| Crystal | Symmetry | Theory | Highest phonon frequency [cm-1] |
|---|---|---|---|
| K3 Nb2 O8 Sc1 | P-3 | ML-DFT-r2SCAN | 930 |
| MgCuRh4O8 | C2/m | ML-r2SCAN+U | 656 |
| As1 Ca2 | R-3m | ML-r2SCAN+rVV10 | 241 |
| tetrafluorobenzene | P2_1/c | ML-r2SCAN+rVV10 | 3131 |
| K2 Pd3 S4 | Fmmm | ML-r2SCAN+rVV10 | 360 |
| Ag1 O2 Rh1 | C2/c | ML-r2SCAN+U | 636 |
| Ag2 Ga2 Pb1 S6 | P1 | ML-DFT-r2SCAN | 375 |
| Al2 Be3 Cr4 S9 Se3 | P1 | ML-DFT-r2SCAN | 577 |
| F6 Fe1 Hg1 K1 | P-1 | ML-DFT-r2SCAN | 564 |
| Sc2IF5 | Pbam | ML-DFT-r2SCAN | 595 |
| Si10H8VO6 | C2/c | ML-r2SCAN+rVV10 | 2327 |
| O4 Sr2 V1 | P2_1/c | ML-r2SCAN+U | 829 |
| Br4 Mo1 O1 | I4 | ML-r2SCAN+rVV10 | 881 |
| Ba1 O9 Pb1 Si3 Sr1 | P-1 | ML-DFT-r2SCAN | 1109 |
| Eu1 La2 Se4 | I-42d | ML-DFT-r2SCAN | 191 |
| Ag1 Al5 Se8 | R3 | ML-DFT-r2SCAN | 419 |
| Ba1 N2 O8 Ru1 | P-1 | ML-r2SCAN+U | 1398 |
| CaMg3Ti2Bi2O12 | P2 | ML-r2SCAN+U | 727 |
| SrMgO2 | P3121 | ML-DFT-r2SCAN | 713 |
| yttrium oxyorthosilicate | Cmcm | ML-DFT-r2SCAN | 1024 |
| Bi3 Ga1 O6 | R-3 | ML-DFT-r2SCAN | 619 |
| Li1 Nb1 Se3 | R3c | ML-DFT-r2SCAN | 360 |
| Ca1 Co3 | P6_3/mmc | ML-DFT-r2SCAN | 293 |
| dialuminum tritelluride | I4_1md | ML-r2SCAN+rVV10 | 390 |
| RaGa2Te4 | Cccm | ML-r2SCAN+rVV10 | 235 |
| Al2 K2 S6 Sn1 | P4cc | ML-DFT-r2SCAN | 503 |
| CsCuCl2 | R-3m | ML-r2SCAN+rVV10 | 377 |
| Os1 P1 | Pnma | ML-DFT-r2SCAN | 474 |
| LaTaBe17GeW2 | R3m | ML-DFT-r2SCAN | 792 |
| Hg1 O1 V3 | Pm-3m | ML-DFT-r2SCAN | 512 |
| Ga3 N4 Y1 | Cm | ML-DFT-r2SCAN | 733 |
| Rb2SnO3 | Cmcm | ML-DFT-r2SCAN | 739 |